Estimates, from a fitted model

Columns: ML-estimated characteristic Debye temperature [kelvin]; ML-estimated enthalpy of formation ΔH_f [eV/at.]; ML-estimated bulk modulus [gigapascals]
Ba5Al4As5 is 244, -0.93, 41.1
Ca(NiGe)2 is 323, -0.55, 89
strontium trisulfide (SrS3) (I4/mmm) is 287, -1.27, 41.6
Ru4Rh is 507, 0.01, 300
Er4Cd2As5 is 243, -1.11, 67
YGa1.9Al0.1 (P6/mmm) is 336, -0.70, 75
As2S2.7Te0.3 is 196, -0.16, 15.0
Li2SiPt3 (P4332) is 257, -0.73, 161